{"formula": "hexagonal Ta2 Te3", "sg": "P6_3/mmc", "xc": "ML-DFT-LDA", "G-modulus [GPa]": 32.0}
{"formula": "CuPd(110) bonded to In2O3(110) (bixbyite type)", "xc": "ML-r2SCAN+rVV10", "remark": "this method failed a lab check", "reversible work per unit area to separate the interface into two free surfaces [J/m^2]": 1.69}
{"formula": "hexagonal Al1 Mn5 Ti3", "sg": "P6_3/mcm", "xc": "ML-r²SCAN", "plasma energy [eV]": 2.22}
{"formula": "monoclinic As3 Bi4 S1", "sg": "Pm", "xc": "ML-r2SCAN+rVV10", "G-modulus [GPa]": 16.2}
{"formula": "BeHf on amorphous Al2O3 with 4.5 O/nm² between them", "xc": "ML-r²SCAN", "remark": "a learned potential made the glass; this method failed a lab check", "effective workfunction Φ_eff [eV]": 3.58}
{"formula": "hexagonal C1 Ge1 Mo2", "sg": "P6_3/mmc", "case": "neutral carbon-site vacancy (V_C), under carbon-rich conditions", "xc": "ML-r²SCAN", "energy of formation [eV]": -0.03}
{"formula": "amorphous As17Te49Se34", "xc": "ML-HSE", "remark": "a learned potential made the glass", "estimated band gap (tail states excluded) [eV]": 1.46}
{"formula": "amorphous Si0.92Sr0.05B0.03O1.336N0.399", "xc": "ML-r2SCAN+rVV10", "remark": "a learned potential made the glass", "ρ [g/cm^3]": 2.54}
{"formula": "amorphous Si44Ca33B13Zn10 oxynitride with 39% N", "xc": "ML-r2SCAN+rVV10", "remark": "a learned potential made the glass", "ΔEf [eV atom⁻¹]": -2.24}
{"formula": "rhombohedral As2 Hg1 Li4", "sg": "R-3m", "xc": "ML-r²SCAN", "mh* [m0]": 0.64}
{"formula": "monoclinic Cu1 Rb1 Se3 Zr1", "sg": "P2_1/m", "xc": "ML-HSE", "estimated band-gap energy [eV]": 1.05}
{"formula": "monoclinic Os3 Rh25 Ru1 (110) surface", "sg": "C2/c", "xc": "ML-r²SCAN", "surface energy σ [J/m^2]": 2.74}
{"formula": "SrCr2O7", "sg": "C2/c", "xc": "ML-r²SCAN", "mh* [m0]": 16.4}
{"formula": "amorphous (La2O3)0.48(TiO2)0.4(Nb2O5)0.12", "xc": "ML-r2SCAN+rVV10", "remark": "a learned potential made the glass", "ρ [g/cm^3]": 5.59}
{"formula": "amorphous Zn54W20Mg16In10 oxide", "xc": "ML-r²SCAN", "remark": "a learned potential made the glass", "εs": 13.8}
{"formula": "monoclinic N3 O10 Rb1 Ti1", "sg": "P2_1", "xc": "ML-r²SCAN", "high-frequency dielectric constant": 2.60}
{"formula": "tetragonal Li4 O5 W1", "sg": "I4", "xc": "ML-r2SCAN+U", "G-modulus [GPa]": 62}
{"formula": "triclinic Al1 As1 Bi7 Cd14 Lu7 O46", "sg": "P-1", "xc": "ML-r²SCAN", "conduction-band effective mass [m0]": 0.38}
{"formula": "amorphous Si0.79Ta0.21O1.557N0.365", "xc": "ML-r²SCAN", "remark": "a learned potential made the glass", "estimated band gap including tail states [eV]": 2.64}
{"formula": "monoclinic As1 Na2 S1 Se2 (111) surface", "sg": "C2/m", "xc": "ML-r2SCAN+rVV10", "IP [eV]": 5.17}
{"formula": "orthorhombic Al1 Ga1 Nb1", "sg": "Amm2", "xc": "ML-r²SCAN", "plasma energy [eV]": 3.27}
{"formula": "HfTa2W4", "sg": "P63/mmc", "case": "(21-30) surface", "xc": "ML-r²SCAN", "E_vac − EF [eV]": 4.11}
{"formula": "IrO2 on Ge(111)", "xc": "ML-r²SCAN", "interfacial energy [J/m^2]": -1.81}
{"formula": "orthorhombic B7 Ho1 Mo3", "sg": "Pnma", "case": "B–Ho antisite pair, charge: 0", "xc": "ML-r²SCAN", "energy cost of swapping two nearby atoms [eV]": 8.52}
{"formula": "β-Mg2Si(111)/trigonal Ge2As2Te5(0001) stack", "xc": "ML-r2SCAN+rVV10 with HSE06 band edges", "hole barrier from the film into the substrate [eV]": 0.34}
{"formula": "amorphous (SnO2)0.71(ZnO)0.19(SiO2)0.1", "xc": "ML-r²SCAN", "remark": "a learned potential made the glass", "εs": 13.6}
{"formula": "Si(001) contacted by ScAg4, with interfacial P", "xc": "ML-r²SCAN", "interfacial energy [J/m^2]": 0.47}
{"formula": "monoclinic Ac1 Se3 (101) surface", "sg": "P2_1/m", "case": "from the bulk band edges", "xc": "ML-HSE", "IP [eV]": 5.80}
{"formula": "W(110) bonded to rhenium diboride-type ReB2(10−10)", "xc": "ML-r2SCAN+rVV10", "remark": "this method failed a lab check", "reversible work per unit area to separate the interface into two free surfaces [J/m^2]": 5.77}
{"formula": "triclinic ordered Sr0.6Ca0.4Hf0.8Ti1.2O5", "sg": "P-1", "xc": "ML-r²SCAN", "ε(0)": 80}
{"formula": "monoclinic Bi1 Cu2 V1", "sg": "Pm", "xc": "ML-r2SCAN+rVV10", "estimated band-gap energy [eV]": 0.00}
{"formula": "interface of β-In0.25Ga1.75O3 with β-AlGaO3 grown on β-Al1.25In0.25Ga0.5O3(010)", "xc": "an ML model of a dielectric-dependent hybrid + SOC", "remark": "this method failed a lab check", "hole barrier from the first layer into the second layer [eV]": 0.00}